# Estimates from a network trained on simulations for materials that may not exist (not simulated directly)

| formula | space group | functional | ΔEf [eV atom⁻¹] |
|---|---|---|---|
| VCuZn6 | P4/mmm | ML-r2SCAN | -0.06 |
| CoPt2 | I41/amd | ML-r2SCAN | -0.11 |